formula	method	remark	estimated Tauc gap [eV]
amorphous Si70Zr25B5 oxynitride with 81% N	ML-r2SCAN with HSE06's shift	a learned potential made the glass; this method failed a lab check	3.4